Machine-learning estimates, not calculations

monoclinic HfO2, Cd_Hf-C_i pair / ML-predicted HSE06 / binding energy (positive if they attract) (Fermi level at mid-gap) 3 eV
3C-SiC, C-site K with an adjacent C vacancy with charge -2 / ML-predicted r2SCAN / migration barrier 4.54 eV
sapphire (Al2O3), Co_i interstitial beside substitutional Ga on the Al sublattice / estimated HSE06 / fixed-charge binding energy for Ga_Al(0) + Co_i(0) → Ga_Al–Co_i(0) 0.57 eV